Estimated by a model fitted to DFT

a film of hexagonal Ti(10-10) on cubic V3Sb(110) was studied in ML-r²SCAN+rVV10, where its work of separation equals 4.98 J/m^2.
a film of face-centered cubic Al(100) on L12 Ni3Si(100) was studied in ML-r²SCAN+rVV10, where its work of separation equals 5.03 J/m^2.
Within ML-r²SCAN+rVV10, a film of γ-Ni(111) on rhombohedral YI3(0001) (remark: this method failed a lab check: work of separation) is found to have a work of separation of 0.52 J/m^2.
Within ML-r²SCAN+rVV10, a film of body-centered cubic Na(110) on hexagonal Cd(10-10) is found to have a work of separation of 0.85 J/m^2.
a film of cubic NiMnSb(111) on monoclinic Bi2O3(010) was studied in ML-r²SCAN+rVV10 (remark: this method failed a lab check: work of separation), where its work of separation equals 1.59 J/m^2.
a film of cubic Fe(110) on orthorhombic YFeO3(100) was studied in ML-r²SCAN+rVV10 (remark: this method failed a lab check: work of separation), where its work of separation equals 1.81 J/m^2.
Within ML-r²SCAN+rVV10, Pnma Ni2Si(001) on P-31m CdAs2O6(10-10) (remark: this method failed a lab check: work of separation) is found to have a work of separation of 3.08 J/m^2.
a film of rhombohedral Bi(01-12) on rhombohedral BaNiF6(11-20) was studied in ML-r²SCAN+rVV10 (remark: this method failed a lab check: work of separation), where its work of separation equals 0.89 J/m^2.
Within ML-r²SCAN+rVV10, P42/mnm MgTa2O6(100) on Fm-3m PbS(100) is found to have a work of separation of 0.35 J/m^2.
a film of tetragonal Mo3B2(110) on hexagonal BaAg5(10-10) was studied in ML-r²SCAN+rVV10, where its work of separation equals 2.55 J/m^2.
a film of hexagonal WC(10-10) on cubic CuI(100) was studied in ML-r²SCAN+rVV10 (remark: this method failed a lab check: work of separation), where its work of separation equals 1.1 J/m^2.
Within ML-r²SCAN+rVV10, a film of orthorhombic V3B4(001) on cubic NbO(100) is found to have a work of separation of 6.77 J/m^2.
Within ML-r²SCAN+rVV10, a film of orthorhombic RuSb2(010) on tetragonal SnO2(101) is found to have a work of separation of 0.97 J/m^2.
Within ML-r²SCAN+rVV10, a film of hexagonal V2AlC(0001) on trigonal SiO2(01-11) (remark: this method failed a lab check: work of separation) is found to have a work of separation of 2.47 J/m^2.
P4/mmm MnPd(110) on Fd-3m C(100) was studied in ML-r²SCAN+rVV10 (remark: this method failed a lab check: work of separation), where its work of separation equals 4 J/m^2.
a film of rhombohedral RbTbSe2(10-14) on rhombohedral RbNdSe2(10-14) was studied in ML-r²SCAN+rVV10, where its work of separation equals 0.96 J/m^2.
Pnnm RuAs2(101) on F-43m GaSb(110) was studied in ML-r²SCAN+rVV10, where its work of separation equals 1.43 J/m^2.
Within ML-r²SCAN+rVV10, a film of tetragonal Ca4Sb2O(001) on cubic CeO2(111) is found to have a work of separation of 0.93 J/m^2.
R-3m PdCoO2(01-15) on P4/mmm TiAl(101) was studied in ML-r²SCAN+rVV10, where its work of separation equals 4.14 J/m^2.
Within ML-r²SCAN+rVV10, a film of CsCl-type TiRe(100) on orthorhombic CaAg(010) is found to have a work of separation of 2.74 J/m^2.
Within ML-r²SCAN+rVV10, a film of CdI2-type PdTe2(0001) on face-centered cubic Pt(100) is found to have a work of separation of 2.58 J/m^2.
Within ML-r²SCAN+rVV10, the Cu(111)/LaPO4(001) (monazite structure) interface (remark: this method failed a lab check: a work of adhesion's change between two substrates) is found to have a work of separation of 0.71 J/m^2.
Within ML-r²SCAN+rVV10, a film of MgCu2-type HfMo2(110) on cubic PbTe(110) (remark: this method failed a lab check: work of separation) is found to have a work of separation of 2.13 J/m^2.
P-3m1 BaMg2Sb2(0001) on F-43m GaSb(110) was studied in ML-r²SCAN+rVV10, where its work of separation equals 0.56 J/m^2.